tetragonal RuHfS (P4/nmm, tetragonal) / ML-r²SCAN / wavelength (dip in reflectance): 486 nm
orthorhombic Ga8Sr3 (Immm, orthorhombic) / ML-r²SCAN / wavelength (dip in reflectance): 511 nm
Mg12Mn2Bi2P2Rh (Pm) / ML-r²SCAN / wavelength (dip in reflectance): 535 nm
AgZn2Se4 (P-42m) / ML-r2SCAN+rVV10 / wavelength (dip in reflectance): 562 nm
Sc4Co3Cu (P4/mmm) / ML-r²SCAN / wavelength (dip in reflectance): 550 nm
tetragonal Ni2Ti2V (P4/mbm, tetragonal) / ML-r²SCAN / wavelength (dip in reflectance): 481 nm
tetragonal Zr8In16SiAu7 (P4/mmm, tetragonal) / ML-r²SCAN / wavelength (dip in reflectance): 516 nm
tetragonal Ga2Ir4MgTm (P4/mmm, tetragonal) / ML-r²SCAN / wavelength (dip in reflectance): 531 nm
orthorhombic Zn4Y3Ge4 (Immm, orthorhombic) / ML-r²SCAN / wavelength (dip in reflectance): 526 nm
tetragonal Au7AgTi2Sr10 (P4_2/mnm, tetragonal) / ML-r²SCAN / wavelength (dip in reflectance): 474 nm
tetragonal Bi8Li3La4 (P-4m2, tetragonal) / ML-r2SCAN+rVV10 / wavelength (dip in reflectance): 644 nm
Pr21Fe8N12Bi7 (Fm-3m) / ML-r²SCAN / wavelength (dip in reflectance): 580 nm